Estimates, from a fitted model

compound | ML-estimated thermal conductivity λ [W m⁻¹ K⁻¹]
EuTlTe2 0.76
PO5 3.80
KZn4Sb3 2.31
MgZnGeSe4 1.68
SrMoS4 2.11
CuZn2Sb2 (P-3m1, #164) 28.0
Zr3Co3Sb4 6.1
LaCdAgSb2 1.29
CaTlCO3F 1.14
GdAuS2 1.99
KZn4As3 1.66
Ag4CuGe10 20.0
Nb3FeO10 2.24
Ce3Ga5O12 4.08
CePSe2O 1.23
Cs2Ag3I5 0.185